# Surrogate-model predictions for possibly hypothetical materials (not calculations)

We ran ML-r²SCAN with HSE06 band edges on LaZn5 on a ZnO(0001) substrate (remark: this method failed a lab check) and found that its n-type SBH is -0.79 eV.
When TaRu on InGaP2(001) is calculated with ML-r²SCAN with HSE06 band edges (remark: this method failed a lab check), the n-type SBH is 0.78 eV.
We ran ML-r²SCAN with HSE06 band edges on Rh on O-terminated diamond(001) (remark: this method failed a lab check) and found that its n-type SBH is 2.90 eV.
We ran ML-r²SCAN with HSE06 band edges on AuGa2 on a diamond(001) substrate (remark: this method failed a lab check) and found that its n-type SBH is 4.64 eV.
When LaSi on AlGaN2(0001) is calculated with ML-r²SCAN with HSE06 band edges (remark: this method failed a lab check), the n-type SBH is 0.63 eV.
We ran ML-r²SCAN with HSE06 band edges on Hf2Ga3 on a Si(001) substrate, with O segregated at the interface (remark: this method failed a lab check) and found that its n-type SBH is 0.29 eV.
When Ti2AlN on SiGe(110) is calculated with ML-r²SCAN with HSE06 band edges (remark: this method failed a lab check), the n-type SBH is 0.54 eV.
We ran ML-r²SCAN with HSE06 band edges on Mg2Y on a H-terminated diamond(110) substrate (remark: this method failed a lab check) and found that its n-type SBH is 4.66 eV.